A fitted model's guesses

Hf2Si in contact with diamond (111)
functional: ML-r2SCAN
γ_int: 3.12 J m-2

Sr in contact with AlGaN2 (000-1)
functional: ML-r2SCAN
γ_int: 0.56 J m-2